Estimates, from a fitted model

Table. ML-estimated highest optical mode frequency [cm⁻¹].
Sr$_2$Cu$_2$W$_3$O$_{13}$ is 973
BaNi$_2$Ga$_2$N$_4$ is 749
Zn$_2$Re$_2$O$_7$ is 727
K$_4$Nb$_{11}$O$_{30}$ is 997
V$_{16}$H$_8$I$_2$N$_2$O$_2$ (space group P2$_1$/c, monoclinic) is 1248
BaMg$_2$Y$_2$N$_4$ is 613
Sn3AsO4F3 is 842
In$_3$Fe$_5$O$_{12}$ is 702
Yb(RuSb$_3$)$_4$ is 243
AuC2N3 (space group Cmcm) is 2348
CdGa$_{1.96}$Sc$_{0.04}$Se$_4$ (space group I-4, tetragonal) is 271
TbAs3O9 is 977
Si$_2$CdO$_5$ is 1036
FeAsSe$_3$ is 313
GaBi9S3O19F10 is 1049
Ba$_2$MgSeO$_6$ is 730
RuBi (space group Fm-3m, cubic) is 167
MoO6Tl6 is 670
BaZnBr4 is 219
Rb3Eu0.96Ca0.04Cl6 is 259
Sr4LaFe3SbO7 is 576
SrHgSn is 148
Rb$_4$RuH$_6$ is 1360
Cs2PtN2 is 1073
Mg$_2$As$_{0.3}$P$_{1.7}$O$_7$ is 1222
BaIr0.4Rh0.6O3 is 667
CuAgN$_{0.2}$S$_{1.8}$O$_8$ is 1361
RbCPO is 2021
Sr2AgIO6 is 699
Gd$_3$Ru$_2$P$_3$ is 325
Ba2ScFeO5 is 724
AgTeO$_4$ (space group P2$_1$/c, monoclinic) is 748